Formula  Method  Remark  Energy per unit area required to separate the layers [J/m2]
Pt2AsTe2 in bilayer form  ML-r2SCAN+rVV10  this method failed a lab check  0.457
bilayer Sb2S3  ML-r2SCAN+rVV10  this method failed a lab check  0.291
LuOI in bilayer form  ML-r2SCAN+rVV10  this method failed a lab check  0.265
bilayer TiSnTe  ML-r2SCAN+rVV10  this method failed a lab check  0.442
LuSI in bilayer form  ML-r2SCAN+rVV10  this method failed a lab check  0.221
LaAgP2S6 in bilayer form  ML-r2SCAN+rVV10  this method failed a lab check  0.253
TiCl3 bilayer (space group No. 151)  ML-r2SCAN+rVV10  this method failed a lab check  0.187
bilayer MnTe  ML-r2SCAN+rVV10  this method failed a lab check  0.318
FeBi2Te4 in bilayer form  ML-r2SCAN+rVV10  this method failed a lab check  0.311
LaI2 in bilayer form  ML-r2SCAN+rVV10  this method failed a lab check  0.211
FePS3 in bilayer form  ML-r2SCAN+rVV10  this method failed a lab check  0.269
Nb3RuSe8 in bilayer form  ML-r2SCAN+rVV10  this method failed a lab check  0.361
ReSeS in bilayer form  ML-r2SCAN+rVV10  this method failed a lab check  0.333
RuS2 in bilayer form  ML-r2SCAN+rVV10  this method failed a lab check  0.445
Ti2PTe2 in bilayer form  ML-r2SCAN+rVV10  this method failed a lab check  0.371
(BrO)2SeO4 in bilayer form  ML-r2SCAN+rVV10  this method failed a lab check  0.256
bilayer TaTcTe4  ML-r2SCAN+rVV10  this method failed a lab check  0.346
bilayer CdCa2O2Cl2  ML-r2SCAN+rVV10  this method failed a lab check  0.321
bilayer GeO3  ML-r2SCAN+rVV10  this method failed a lab check  0.417
GaSb2S4Cl in bilayer form  ML-r2SCAN+rVV10  this method failed a lab check  0.370
CsHg5Cl11 in bilayer form  ML-r2SCAN+rVV10  this method failed a lab check  0.375
TaHfTe5 in bilayer form  ML-r2SCAN+rVV10  this method failed a lab check  0.361
SbPdTe5 in bilayer form  ML-r2SCAN+rVV10  this method failed a lab check  0.480
BaCNSBr(H2O) in bilayer form  ML-r2SCAN+rVV10  this method failed a lab check  0.510